Neural-network predictions for real and hypothetical materials.

| Compound | Space group | Functional | ε2 at 5 eV excluding the intraband (Drude) term |
|---|---|---|---|
| Sc2Cs2S | R-3m | ML-r2SCAN meta-GGA | 2.21 |
| La2MnPd | Amm2 | ML-r2SCAN meta-GGA | 6.19 |
| Sc5Ge2Si2 | Cmce | ML-r2SCAN meta-GGA | 9.8 |
| PtIn2Te6 | P-31m | ML-r2SCAN+rVV10 | 5.95 |
| Zr2CoCu4Ni6Sn3 | Cmmm | ML-r2SCAN meta-GGA | 8.7 |
| Hf8Zn8Ga7AgPt8 | P-3m1 | ML-r2SCAN meta-GGA | 10.6 |
| K3Mo2Al | I4/mmm | ML-r2SCAN meta-GGA | 2.14 |
| MgPt3Al9 | C2/m | ML-r2SCAN meta-GGA | 6.76 |
| Sc8In3PTe4 | R-3m | ML-r2SCAN meta-GGA | 8.32 |
| LaPd3Sn2 | C2/m | ML-r2SCAN meta-GGA | 7.30 |
| BaSc4Al4 | I4/m | ML-r2SCAN meta-GGA | 6.41 |
| ZrNb2Al | P4mm | ML-r2SCAN meta-GGA | 10.9 |
| Sc5Zr5Ga6 | Amm2 | ML-r2SCAN meta-GGA | 8.8 |
| LaHfSn | P4/nmm | ML-r2SCAN meta-GGA | 8.42 |
| AuTaCo4 | F-43m | ML-r2SCAN meta-GGA | 9.1 |
| Sr2NiTc3 | R-3m | ML-r2SCAN meta-GGA | 5.81 |
| NbNiAlPt | Pmmm | ML-r2SCAN meta-GGA | 9.7 |
| CoAlGe | P2_1/m | ML-r2SCAN meta-GGA | 15.4 |
| Y6TaMnCo3Pt5 | R3m | ML-r2SCAN meta-GGA | 8.29 |
| PrY4InGePd4 | P-4 | ML-r2SCAN meta-GGA | 7.91 |
| La18Be6Fe3Ir2Au6 | Cmmm | ML-r2SCAN meta-GGA | 6.59 |
| Ca2Zn4Cu4Pd3 | Pmmn | ML-r2SCAN meta-GGA | 4.33 |
| La2InAs3P4 | P-4m2 | ML-r2SCAN meta-GGA | 10.2 |
| Hf4Ga2N | I41/amd | ML-r2SCAN meta-GGA | 8.7 |
| HfPd5Ge | P4/mmm | ML-r2SCAN meta-GGA | 8.44 |
| La4ThMg2Ge4 | P-3m1 | ML-r2SCAN meta-GGA | 8.32 |
| Sc3Pd7Hf2 | R-3m | ML-r2SCAN meta-GGA | 9.5 |
| La3Gd3Sb8O2 | Pbam | ML-r2SCAN+rVV10 | 8.8 |
| Ti2V2Pd | I4/mmm | ML-r2SCAN meta-GGA | 9.6 |
| La8Ag2Al | Cmmm | ML-r2SCAN meta-GGA | 4.42 |
| Zr7NiBiSb4 | R3 | ML-r2SCAN meta-GGA | 11.7 |
| Y6Mg5Si4 | Immm | ML-r2SCAN meta-GGA | 6.87 |